Machine-learning estimates (not first-principles results)

| compound | theory | specific interface energy γi [J m⁻²] |
|---|---|---|
| ScRh contact to GaSb(001) | ML-r²SCAN | 0.51 |
| Rh contact to O-terminated diamond(110) | ML-r²SCAN | 2.70 |
| ErS on O-terminated diamond(001) | ML-r²SCAN | -5.18 |
| V₃Ge contact to AlP(001) | ML-r²SCAN | 0.82 |
| Fe on GaP(001) | ML-r²SCAN | 3.24 |
| NbRh contact to SiGe(110) | ML-r²SCAN | -0.10 |
| YIn3 on SiGe(001) | ML-r²SCAN | 0.53 |
| Ni₃Ge contact to AlP(001) | ML-r²SCAN | 0.97 |
| Cr₃Si contact to ZnO(101̄0) | ML-r²SCAN | 1.89 |
| Y₃Si₅ contact to AlN(0001̄) | ML-r²SCAN | 1.40 |
| EuSi₂ contact to GaN(0001̄) | ML-r²SCAN | 0.65 |
| Ti₃Pt₅ contact to Si(111), with interfacial Te | ML-r²SCAN | 0.55 |
| YRh₅ contact to SiGe(110) | ML-r²SCAN | -2.52 |
| Sc₅Sn₃ contact to Ge(001) | ML-r²SCAN | -0.35 |
| SrSi contact to AlAs(110) | ML-r²SCAN | -0.31 |
| NiAs₂ contact to diamond(111) | ML-r²SCAN | 3.55 |
| PtIn₂ contact to AlGaN₂(0001̄) | ML-r²SCAN | 2.22 |
| YRh on O-terminated diamond(111) | ML-r²SCAN | -5.83 |
| TaNi₂ contact to GaN(0001) | ML-r²SCAN | 1.63 |
| RhSn2 on Ge(001) | ML-r²SCAN | 0.80 |
| Pd on 6H-SiC(000-1) | ML-r²SCAN | -0.65 |
| Pt3Zn on InAlAs2(001) | ML-r²SCAN | 0.09 |
| Cr₃Ge contact to InGaP₂(110) | ML-r²SCAN | 1.55 |
| CuGa₂ contact to β-Ga₂O₃(100) | ML-r²SCAN | 1.33 |
| Cr3Ga on Si(001), with segregated S | ML-r²SCAN | 1.18 |
| VP on N-terminated diamond(111) | ML-r²SCAN | 4.71 |
| Sb on In2AsP(110) | ML-r²SCAN | 0.52 |
| Ni₃B contact to Si(110) | ML-r²SCAN | -0.09 |
| YGe contact to In₂AsP(001) | ML-r²SCAN | -0.52 |
| VSn₂ contact to GaN(0001) | ML-r²SCAN | 1.28 |
| ScNi contact to ZnSe(001) | ML-r²SCAN | -0.70 |
| Ni₃B contact to Si(111) | ML-r²SCAN | -0.10 |